Machine-learning estimates for possibly hypothetical materials (not calculations).

Calculations on the ZnO(0001)/Y2Au interface with ML-DFT (r2SCAN) yield an energy per unit interface area of -6.0 J/m^2.
Calculations on the (10-11) Mg4Cd2I3Br3Cl6 surface (R-3m) with ML-r2SCAN+rVV10 yield a VBM depth below vacuum of 6.7 eV.
With ML-r2SCAN+U, we obtain for Ti2Ni2Cl9F3 (P-1) (remark: without LO-TO splitting) a highest Γ-point phonon frequency of 533 cm⁻¹.
Calculations on the (001) Ca3BeO4 surface (Pnma) with ML-r2SCAN+rVV10 yield a VBM depth below vacuum of 4.6 eV.
With ML-DFT-PBEsol, we obtain for the (0001) Ba3RhN3 surface (P6_3/m) a surface energy per unit area of 0.5 J/m^2.
Calculations on the TiSi2(021) [Cmcm]/Nd2O2Se(0001) [P-3m1] interface with ML-r2SCAN+rVV10 with HSE06 band edges (remark: this method failed a lab check; 4f levels left out) yield an n-SBH of 1.0 eV.
With an ML model of the study of adsorption in HSE06+D4 (starting from r2SCAN's structures), we obtain for the (100) CaCo2AlSi2 surface (Amm2) an adsorption energy E_ads of CO calculated using HSE06 with the D4 dispersion correction of -2.1 eV.
Calculations on Pb3SnTe4 (Pmn2_1) with ML-DFT (r2SCAN) yield an estimated band gap E_g of 1.1 eV.
Calculations on the In0.625Ga0.375As0.5625Sb0.4375–InAs heterointerface, coherently strained to (001)-oriented InAs with ML-HSE06 with spin–orbit coupling (remark: this method failed a lab check) yield a conduction-band offset (InAs minus In0.625Ga0.375As0.5625Sb0.4375) of -0.3 eV.
With ML-DFT (r2SCAN), we obtain for Be2Sn3O8 (P63mc) (at 300 K) a lattice thermal conductivity κ_l in the absence of isotopic disorder of 12 W/m·K.
With ML-DFT (r2SCAN), we obtain for the (111) Pd13Pt3 surface (Amm2) a WF of 5.2 eV.
With an ML model of a dielectric-dependent hybrid with spin–orbit coupling, we obtain for the β-Al1.5In0.5O3–β-Ga2O3 heterointerface, coherently strained to (010)-oriented β-Al1.25In0.25Ga0.5O3 (remark: this method failed a lab check) a valence-band offset (β-Al1.5In0.5O3 minus β-Ga2O3) of -0.2 eV.